Properties predicted by machine learning for real and hypothetical materials (not simulated directly)

With ML-r2SCAN with HSE06 band edges, we obtain for the point defect Rb_{i} in RbZn2(HAsO4)(AsO4) (P-1) (defect formation energy minimized over growth conditions) (remark: further charges may be stable) a formation energy (EF = Eg/2) of 0.67 eV.